# Machine-learning estimates for known or invented materials

crystal, functional, remark, estimated Tauc gap [eV]
non-crystalline Te55B36As9, ML-r²SCAN with HSE06's shift, a learned potential made the glass; this method failed a lab check, 1.1
non-crystalline Sb31Se28Zn23Ge18, ML-r²SCAN with HSE06's shift, a learned potential made the glass; this method failed a lab check, 0.6
non-crystalline Pb52Mg23Se20Sn5, ML-r²SCAN with HSE06's shift, a learned potential made the glass; this method failed a lab check, 1.1
non-crystalline Si0.96B0.04O1.37N0.41, ML-r²SCAN with HSE06's shift, a learned potential made the glass; this method failed a lab check, 5.7
non-crystalline Te52Sb21As16Al11, ML-r²SCAN with HSE06's shift, a learned potential made the glass; this method failed a lab check, 0.8
non-crystalline Hf0.53Ta0.28La0.19O1.02N0.68, ML-r²SCAN with HSE06's shift, a learned potential made the glass; this method failed a lab check, 3.4
non-crystalline Ge41Si35Sn24, ML-r²SCAN with HSE06's shift, a learned potential made the glass; this method failed a lab check, 0.5
"non-crystalline In2O3–HfO2–Al2O3 (32.6 mol% In2O3, 51.9 mol% HfO2, 15.6 mol% Al2O3)", ML-r²SCAN with HSE06's shift, a learned potential made the glass; this method failed a lab check, 3.6
amorphous Hf52Si30Zr18 oxynitride with 23% N, ML-r²SCAN with HSE06's shift, a learned potential made the glass; this method failed a lab check, 4.0
amorphous Si70Na30 oxynitride with 50% N, ML-r²SCAN with HSE06's shift, a learned potential made the glass; this method failed a lab check, 4.9
non-crystalline Se69Sb25Ge6, ML-r²SCAN with HSE06's shift, a learned potential made the glass; this method failed a lab check, 1.4
"non-crystalline TiO2–SiO2–Ta2O5 (64.5 mol% TiO2, 28 mol% SiO2, 7.5 mol% Ta2O5)", ML-r²SCAN with HSE06's shift, a learned potential made the glass; this method failed a lab check, 4.3
amorphous Sc60Al32Hf8 oxide, ML-r²SCAN with HSE06's shift, a learned potential made the glass; this method failed a lab check, 5.6
"non-crystalline TiO2–ZrO2–Ta2O5 (56.7 mol% TiO2, 40.2 mol% ZrO2, 3.1 mol% Ta2O5)", ML-r²SCAN with HSE06's shift, a learned potential made the glass; this method failed a lab check, 4.2
"non-crystalline SiO2–B2O3–MgO (75 mol% SiO2, 13.6 mol% B2O3, 11.4 mol% MgO)", ML-r²SCAN with HSE06's shift, a learned potential made the glass; this method failed a lab check, 7.4
non-crystalline S44Ge40Si16, ML-r²SCAN with HSE06's shift, a learned potential made the glass; this method failed a lab check, 1.0
non-crystalline SiO2-Y2O3 (molar ratio 87.6:12.4), ML-r²SCAN with HSE06's shift, a learned potential made the glass; this method failed a lab check, 6.6
non-crystalline Ti0.45Al0.41Hf0.11Y0.03O0.89N0.59, ML-r²SCAN with HSE06's shift, a learned potential made the glass; this method failed a lab check, 3.3
"non-crystalline Ta2O5–GeO2–HfO2 (37.9 mol% Ta2O5, 37.2 mol% GeO2, 24.8 mol% HfO2)", ML-r²SCAN with HSE06's shift, a learned potential made the glass; this method failed a lab check, 4.9
non-crystalline Ca41Se39Al20, ML-r²SCAN with HSE06's shift, a learned potential made the glass; this method failed a lab check, 2.7
non-crystalline Bi2O3-SiO2 (molar ratio 81.8:18.2), ML-r²SCAN with HSE06's shift, a learned potential made the glass; this method failed a lab check, 3.2
amorphous In58Hf26Mg16 oxide, ML-r²SCAN with HSE06's shift, a learned potential made the glass; this method failed a lab check, 3.1
amorphous B38Si29Ti19Al14 oxynitride with 14% N, ML-r²SCAN with HSE06's shift, a learned potential made the glass; this method failed a lab check, 4.1
"non-crystalline Nb2O5–HfO2–La2O3–SiO2 (31.4 mol% Nb2O5, 43.8 mol% HfO2, 14.6 mol% La2O3, 10.2 mol% SiO2)", ML-r²SCAN with HSE06's shift, a learned potential made the glass; this method failed a lab check, 4.5